Approximate values from a learned model for known or invented materials (not simulated directly)

[ML-DFT-r2SCAN] L12 Rh3V: phonon contribution to the Helmholtz free energy (T = 200 K) = 14.5 meV atom⁻¹
[ML-DFT-r2SCAN] Ca2La2Ag3 in Cmmm: largest principal value of ωp = 3.75 eV
[ML-r²SCAN+rVV10 with HSE06 band edges] cubic CdTe(110)/SrLa2Ta2O9(100) (Cmc21) interface: ΔEc (film relative to the substrate) = -0.64 eV
[ML-r²SCAN + SOC] orthorhombic Ca7SiN6 in Pbcn: valence-band spin-splitting strength αv = 0.0000 eV Å
[ML-DFT-r2SCAN] trigonal SnCu3ZnGe3 in P3m1: width of the hyperbolic region = 0.000 eV
[ML-DFT-r2SCAN] cubic In4Au3Sr2 in Im-3m: product of resistivity and mean free path = 17.8 ×10⁻¹⁶ Ω m²
[ML-r²SCAN+rVV10] cubic Bi4Ga3Hf3 in I-43d: DFT+SOC formation energy = -0.15 eV atom⁻¹
[ML-r²SCAN+rVV10] BaCuSnAs2 in C2/m: width of the hyperbolic region = 0.004 eV
[ML-r²SCAN+rVV10 shifted to the HSE06 gap] CsMnSb in P4/nmm: no(589 nm) = 3.61
[ML-r²SCAN+rVV10] orthorhombic Sn4ZrY3 in Cmmm: cohesive energy of the solid = 4.89 eV atom⁻¹
[ML-DFT-r2SCAN] tetragonal CuFeMnNaSe4 in I-42d: E_ZPE = 27.0 meV atom⁻¹
[ML-r²SCAN + SOC] trigonal Ba6P3I2Cl in P-3m1: r2SCAN-calculated gap including spin-orbit effects = 1.39 eV
[ML-DFT-r2SCAN] orthorhombic CoNbTa14 in Cmmm: binding energy per atom relative to free atoms (SOC included) = 7.24 eV atom⁻¹
[ML-DFT-r2SCAN] Ac2GaSbO7 in P21/m: phonon contribution to the Helmholtz free energy (T = 200 K) = 46.3 meV atom⁻¹
[ML-DFT-r2SCAN] orthorhombic BaZn3Ge2Pd2 in Immm: ρλ along the most favorable axis = 14.2 ×10⁻¹⁶ Ω m²
[ML-DFT-r2SCAN] monoclinic Hf26N35 in C2/m: average speed of sound = 3.50 km/s
[ML-r²SCAN+U] orthorhombic Ca2BaF6 in Pmc21: E_ZPE = 42.1 meV atom⁻¹
[ML-r²SCAN and HSE06] tetragonal Fe2Ra2OS2F2 in I4/mmm: ionic dielectric constant ε_ion = 11.0
[ML-DFT-r2SCAN] orthorhombic InMnHf in Amm2: V/N = 19.3 Å³ per atom
[ML-DFT-r2SCAN] monoclinic Pt2Pd5Ni2 in C2/m: TD = 309 K
[ML-DFT-r2SCAN] orthorhombic RhRu2La4 in Fdd2: real part of the relative permittivity at 633 nm = 2.4
[ML-r²SCAN+rVV10] Sn-Se-S glass (22 at.% Se and 12 at.% S, balance Sn) (remark: a learned potential made the glass): mean number of nearest neighbours = 3.4
[ML-DFT-r2SCAN] La2PdRh3Ga4 in P-4m2: reflectance at a wavelength of 633 nm = 53.2 %
[ML-r²SCAN+U shifted to the HSE06 gap] rhombohedral Ca3Ga2Se6O18 in R-3c: estimated onset–gap separation (E_onset − E_gap) = 0.097 eV